GeVO₄ (#65)
functional: ML-r²SCAN+U and HSE06
ion-clamped dielectric constant: 5.38

Ru₃Nb gate on amorphous HfSiO₄
functional: ML-r²SCAN
remark: a learned potential made the glass
W_sep (unrelaxed): 1.42 J/m^2

Sc₄Bi₂O (#139)
functional: ML-HSE06
estimated energy band gap: 0.00 eV

Ta₂TiGePb₂O₁₃ (#194)
functional: ML-r²SCAN+rVV10
shear modulus G: 81 GPa

CsFe₂GeF₁₁ (#227)
functional: ML-r²SCAN
ε(0): 6.7

BaLu₂O₄ (#62)
functional: ML-r²SCAN+rVV10
hole mass: 2.82 m0

RbNiF3 (Pm-3m), neutral Rb vacancy, Rb-rich
functional: ML-r²SCAN+U
E_form: 6.89 eV

FeTi2O2(AsO4)2 (P21/c), at 300 K
functional: ML-r²SCAN+U
isotope-pure lattice thermal conductivity (LTC): 3.7 W/(m K)

LaTe₂Pt₂ (#47), (1 0 3) surface
functional: ML-r²SCAN+rVV10
work function φ: 4.14 eV

Ba₆Ca₂Zn₃W₄O₂₃ (#5)
functional: ML-r²SCAN+rVV10
enthalpy of formation: -2.81 eV per atom

Sn₃O₄ (#135), oxygen vacancy (VO)
functional: ML-DD-RSH-CAM
remark: further charges may be stable
(0/+) thermodynamic transition level above the valence band edge: 1.04 eV

amorphous Si₀.₈₁Ge₀.₁₉O₀.₈N₀.₈
functional: ML-r²SCAN+rVV10
remark: a learned potential made the glass
mass density: 3.07 g/cc

NaSeF₅ (#62)
functional: ML-r²SCAN
electron effective mass m*: 2.56 m0

BaTeSe3 (R-3m), Se migration by the vacancy mechanism, path: the easiest
functional: ML-r²SCAN on a learned potential's paths
migration energy barrier: 0.58 eV

Sr4Ni3Bi2As6 (P-4m2)
functional: ML-r²SCAN+rVV10
shear modulus G: 28.3 GPa

RbBr (#186), (112̄1) surface
functional: ML-r²SCAN+rVV10
IP: 5.75 eV

amorphous Mg47Sb47Al6 oxide
functional: an ML model of a learned potential
mass density: 4.10 g/cc

CrRhPt₂ (#123)
functional: ML-r²SCAN
shear modulus G: 122 GPa

Ta₅Ru₁₄Sn₉ (#139), (1 1 2) surface
functional: ML-r²SCAN
E_surf: 1.71 J/m^2

AlCrO₃ (#62), (1 0 0) surface
functional: ML-r²SCAN
E_surf: 1.83 J/m^2

PdPtCuSb (#216), neutral antimony vacancy (VSb), Sb-rich conditions
functional: ML-r²SCAN
E_form: 0.60 eV

amorphous SrO–Ta₂O₅–TeO₂ (78.9 mol% SrO, 8.1 mol% Ta₂O₅, 13 mol% TeO₂)
functional: ML-r²SCAN+rVV10
remark: a learned potential made the glass
mass density: 5.30 g/cc

ZrIrAu₂ (#63), (1 3 0) surface
functional: ML-r²SCAN
E_surf: 1.53 J/m^2

Cu₂MgSiS₄ (#31), (0 1 0) surface
functional: ML-r²SCAN
IP: 5.29 eV